Predictions of a model fitted to DFT for known or invented materials.

Formula  Theory  Remark  VBO (In0.5Al0.0625Ga0.4375As relative to In0.1875Ga0.8125As) [eV]
In0.5Al0.0625Ga0.4375As/InGaAs (In content 18.75%) heterojunction, pseudomorphic on GaAs(001)  ML-HSE06 with spin–orbit coupling  this method failed a lab check  0.06